formula, symmetry, case, theory, ionization energy [eV]
(130)-oriented Sr2InGaS5 surface, Cmc2_1, from the bulk band edges, ML-HSE06, 6.12
Ca3VN3, Cmcm, "(110) surface, from the bulk band edges", ML-HSE06, 2.62